Rough figures, taken from calculations and perturbed at random

α-CaF2, H-H pair (H(i)–H(i)) / approximate hybrid DFT (HSE06) / transition level above valence band (0/-2) 7.92 eV